A fitted model's guesses for known or invented materials (not simulated directly):

With ML-r2SCAN+rVV10, we obtain for bilayer GeS (remark: this method failed a lab check) a work of separation W_sep of 0.46 J/m2.
Calculations on BaAu [Cmcm] with ML-r2SCAN+rVV10 yield a K_0 of 35 GPa.
With ML-r2SCAN+rVV10, we obtain for Sc4GeAs3 [Pm-3m] a modulus of rigidity of 49 GPa.
With ML-DFT-r2SCAN, we obtain for V_Tm[0] in Cs3Tm11Te18 [C2/m] (Tm-rich) a defect formation energy of 5.6 eV.
Calculations on InAsP (56.25% P)/Zn0.8125Mg0.1875S0.25Se0.75, (110) orientation, at the in-plane lattice constant of GaAs with ML-HSE06 with spin–orbit coupling (remark: this method failed a lab check) yield a conduction band lineup (Zn0.8125Mg0.1875S0.25Se0.75 measured from InAs0.4375P0.5625) of 0.5 eV.
Calculations on Cs2Er2InFeTeO10 [P321] with ML-r2SCAN+rVV10 yield an effective mass of holes of 8 m₀.
With ML-r2SCAN with HSE06's shift, we obtain for melt-quenched amorphous Si29.9Zr6.6O45.2N18.4 (remark: a learned potential made the glass; this method failed a lab check) an estimated Tauc band gap of 4.2 eV.
With ML-DFT-r2SCAN, we obtain for CaLaCuS3 [Pnma] (remark: without LO-TO splitting) a top zone-centre optical mode of 305 1/cm.
Calculations on K2BiIO6 [Fm-3m] (at 300 kelvin) with ML-DFT-r2SCAN yield a lattice contribution to thermal conductivity in the isotopically pure limit of 2.8 W/(m·K).
With ML-r2SCAN+rVV10, we obtain for Y4AsTe3 [Cmmm] an estimated band gap E_g of 0.0 eV.
Calculations on ZrTiZnN [P63mc] with ML-DFT-r2SCAN yield a K_0 of 144 GPa.
With ML-r2SCAN and r2SCAN+rVV10, we obtain for Li2Ga2TeS3 [C2] a high-frequency dielectric constant ε_∞ of 5.2.
Calculations on YSb deposited on BeTe(001) with ML-r2SCAN with HSE06 band edges (remark: this method failed a lab check) yield an n-type barrier height of 1.6 eV.
With an ML model of the study of a defect (r2SCAN, against HSE06's band edges), we obtain for H_i in zinc silicate-IV (remark: further charges may be stable) an energy of formation of the defect with the Fermi energy at the gap centre, in the growth limit that favours it of 0.3 eV.
With ML-DFT-r2SCAN, we obtain for V3Ge on Si(001), with segregated Pt an interface energy of 0.4 J/m2.
Calculations on VMnRhFe [F-43m] with ML-DFT-r2SCAN yield an estimated band gap E_g of 0.0 eV.
With an ML model of a dielectric-dependent hybrid with spin–orbit coupling, we obtain for β-Al1.25In0.5Ga0.25O3/β-Ga2O3, (−201) orientation, at the in-plane lattice constant of β-Al0.5In0.25Ga1.25O3 (remark: this method failed a lab check) a valence band lineup (β-Al1.25In0.5Ga0.25O3 measured from β-Ga2O3) of 0.1 eV.
Calculations on RbK2Sc3O6 [R3m] with ML-r2SCAN+rVV10 yield a K_0 of 113 GPa.
With ML-r2SCAN with HSE06 band edges, we obtain for CoSi deposited on ZnO(10-10) (remark: this method failed a lab check) an n-type barrier height of -0.1 eV.
Calculations on YRh deposited on 4H-SiC(0001) with ML-r2SCAN with HSE06 band edges (remark: this method failed a lab check) yield an n-type barrier height of 1.3 eV.
Calculations on KTaO3/KTa0.5Sb0.5O3, (001) orientation, at the in-plane lattice constant of KTa0.5Sb0.5O3 with an ML model of a dielectric-dependent hybrid with spin–orbit coupling (remark: this method failed a lab check) yield a valence band lineup (KTaO3 measured from KTa0.5Sb0.5O3) of 0.3 eV.
With ML-r2SCAN+rVV10, we obtain for the S_Ag + Ag_S antisite pair in AgNbS3 [P3_1] (charge: 0) a formation energy of a close antisite pair of 2.3 eV.
With ML-r2SCAN with HSE06 band edges, we obtain for PtIn2 on InGaP2(001) (remark: this method failed a lab check) an n-type barrier height of 1.0 eV.
With ML-DFT-r2SCAN, we obtain for CaMn4Co3O12 [Im-3] an estimated band gap E_g of 0.0 eV.